Machine-learning estimates, not calculations

ML-estimated hybrid DFT (HSE06) gives C replacing N complexed with As replacing N (C_N–As_N) in beta-N₄Si₃ a binding energy (positive if they attract) (As_N(+1) + C_N(+1) → As_N–C_N(+2)) of 0.96 eV.
surrogate hybrid DFT (HSE06) gives K in an interstitial position complexed with C replacing O (Kᵢ–C_O) in monoclinic O₂Zr (remark: shallow levels aren't counted) a transition level below conduction band (+1/-1) of 2.45 eV.
ML-hybrid DFT (HSE06) gives antisite O on the N sublattice complexed with Li replacing Si (O_N–Li_Si) in sinoite (N₂OSi₂) (remark: shallow levels aren't counted) a transition level above valence band (+1/0) of 0.53 eV.
surrogate hybrid DFT (HSE06) predicts that Mn replacing Ga complexed with Ge replacing Ga (Mn_Ga–Ge_Ga) in wurtzite GaN (P6₃mc) (remark: shallow levels aren't counted) has a transition level above valence band (+2/+1) of 0.41 eV.
estimated hybrid DFT (HSE06) gives Ba on Zr's site next to Be on Hf's site in HfZrO4 (Pc) (an ordered alloy) (remark: shallow levels aren't counted) a transition level above valence band (0/-2) of 1.5 eV.
ML-estimated hybrid DFT (HSE06) predicts that an O interstitial complexed with Nb replacing Sn (Oᵢ–Nb_Sn) in rutile O₂Sn (P4₂/mnm) (remark: shallow levels aren't counted) has a transition level below conduction band (+2/+1) of 2.52 eV.
estimated DFT (r2SCAN) gives migration of the Ta interstitial in zinc-blende AlAs (+1 charge state) a migration barrier of 1.74 eV.
ML-predicted hybrid DFT (HSE06) predicts that antisite Zn on the S sublattice complexed with Ba replacing Zn (Zn_S–Ba_Zn) in sphalerite (SZn) (remark: shallow levels aren't counted) has a transition level below conduction band (+1/0) of 1.37 eV.
estimated hybrid DFT (HSE06) predicts that Mn in an interstitial position complexed with Cl in an interstitial position (Mnᵢ–Clᵢ) in Si-I (remark: shallow levels aren't counted) has a transition level below conduction band (+1/0) of 0.39 eV.
ML-hybrid DFT (HSE06) gives Cr in an interstitial position complexed with N replacing O (Crᵢ–N_O) in MgO (Fm3̄m) a binding energy (positive if they attract) (N_O(-1) + Cr_i(+2) → N_O–Cr_i(+1)) of 2.04 eV.
surrogate hybrid DFT (HSE06) gives Fe replacing In complexed with Al replacing Ga (Fe_In–Al_Ga) in GaInO₄Zn (P2/m) (ordered arrangement of the alloy atoms) a binding energy (positive if they attract) (Al_Ga(0) + Fe_In(+1) → Al_Ga–Fe_In(+1)) of 0 eV.
surrogate DFT (r2SCAN) predicts that migration of the vanadium interstitial in bixbyite O₃Y₂ (+5 charge state) has a migration barrier of 1.78 eV.